## Sc2(SeO4)3(01-12) slab in R-3c, #167
ML-r2SCAN results
tensile surface stress averaged over directions: 0.58 N/m

## YCo2GaN in Cmcm, #63
ML-r2SCAN results
elastic constant (C12): 96 GPa

## Cs3MgRe6(CN)6S8 in Pmna
ML-r²SCAN + spin-orbit coupling results
valence spin splitting: 0.00 meV

## C10H8Cl2CdN2S2 in C2/c, #15
ML-r²SCAN + spin-orbit coupling results
conduction spin splitting: 0.0 meV

## Ti2TcRu in Fm-3m, #225
ML-r2SCAN results
states at Fermi level with spin-orbit coupling: 0.65 per eV per atom

## SrPbY4S8 in R3m, #160
ML-r²SCAN+rVV10 results
isochoric specific heat at 298 K: 0.357 J/(g K)

## AgLuSeTe in Cc, #9, at T = 300 K
ML-r2SCAN results
four phonon percent of heat carrying phonons scattering: 18.1

## LaPd4Zn2Ge in P4/mmm, #123
ML-r2SCAN results
reflectance (dip in reflectance): 40.6 %

## KNaHf4Tl6S12 in P1
ML-HSE06 results
predicted least direct gap: 2.36 eV

## K2ScSi6O13F3 in I4/m
ML-r2SCAN results
isochoric specific heat at 298 K: 0.745 J/(g K)

## Mn2GeAl2 in Cmmm, #65
ML-r2SCAN results
resistivity times mean free path along worst axis: 27.4 ×10⁻¹⁶ Ω m²

## RbPt2S3 in R-3m, #166, phosphorus-on-sulfur substitution
ML-r²SCAN with HSE06 band edges results
remark: further charges may be stable
transition level below conduction band (0/-1): 0.86 eV

## TmVO4 in I41/amd, (101) surface, from the bulk band edges
ML-HSE06 results
remark: 4f levels left out
electron affinity: 2.44 eV

## La2TiTe8 in P4/mmm, #123
ML-r2SCAN results
hydrostatic bulk modulus: 44 GPa

## Y2ZrAlN in P4/mmm, #123
ML-r2SCAN results
width of hyperbolic range: 0.000 eV

## Gd2GeCl2 in P63cm
ML-r²SCAN+rVV10 shifted to the HSE06 gap results
direct absorption at 589 nm: 24.2 per μm